Q: What does ML-HSE06, on the structure from r2SCAN+U give for K6Co5Ag4Ge5O20 (P21, No. 4)?
A: The optical permittivity ε_opt is 3.16.

Q: What does ML-r2SCAN and r2SCAN+rVV10 give for Sr2PaP3 (C2/c, No. 15)?
A: The optical permittivity ε_opt is 10.6.